ML-r2SCAN+rVV10 predicts that cubic Ar(110) grown on triclinic In4Sn3O12(01-1) (remark: this method failed a lab check) has a work of separation of 0.2 J/m².
ML-r²SCAN predicts that Sr2LaInO5 (space group Cmc21) has a mean electron mass of 0.4 electron masses.
ML-r2SCAN+rVV10 gives Pt3Sn(111)/β-YF3-type YF3(010) (remark: this method failed a lab check) a work of separation of 0.4 J/m².
ML-r2SCAN+rVV10 gives Cu(111)/β-NaFeO2-type MgSiN2(100) (remark: this method failed a lab check) a work of separation of 1.9 J/m².